amorphous Y49Sb42Mg9 oxynitride with 30% N
functional: ML-r2SCAN
remark: a learned potential made the glass
energy of formation per atom: -2.17 eV/atom

Sb5Se71Si18Te6 glass
functional: ML-r2SCAN+D3
remark: a learned potential made the glass
energy of formation per atom: -0.20 eV/atom

As16Sb17Se5Te62 glass
functional: ML-r2SCAN+D3
remark: a learned potential made the glass
energy of formation per atom: 0.05 eV/atom

SiLaOxNy glass (Si:La = 84:16, O:N = 82:18)
functional: ML-r2SCAN
remark: a learned potential made the glass
energy of formation per atom: -2.65 eV/atom